Surrogate-model predictions

Task: estimate the ML-estimated DFT (r2SCAN) result for S migration by the vacancy mechanism in YF3 (space group Pnma) (orthorhombic, on F's site, paired with a vacancy of F, charge 0).
Answer: migration barrier 1.13 eV

Q: What does surrogate hybrid DFT (HSE06) give for Be diffusing interstitially in fluorite-type CaF2 (space group Fm-3m) (q=0)?
A: The migration barrier is 0.86 eV.

Q: What does estimated DFT (r2SCAN) give for Mo diffusing interstitially in zinc-blende InP (space group F-43m) (q=0)?
A: The migration barrier is 1.05 eV.

Task: estimate the estimated hybrid DFT (HSE06) result for vacancy-mediated Hf diffusion on the Zn sublattice in zinc-blende ZnS (space group F-43m) (q=-2).
Answer: migration barrier 1.73 eV

Task: estimate the ML-predicted hybrid DFT (HSE06) result for Sr diffusing interstitially in wurtzite AlN (space group P63mc) (q=+2).
Answer: migration barrier 1.1 eV

Task: estimate the ML-estimated hybrid DFT (HSE06) result for Fe diffusing interstitially in β-Ga2O3 (space group C2/m) (q=0).
Answer: migration barrier 0.12 eV

Task: estimate the ML-estimated DFT (r2SCAN) result for Ti diffusing interstitially in diamond-cubic C (space group Fd-3m) (q=+2).
Answer: migration barrier 1.96 eV

Q: What does ML-predicted DFT (r2SCAN) give for Cr diffusing interstitially in monoclinic HfO2 (space group P21/c) (q=+2)?
A: The migration barrier is 2.91 eV.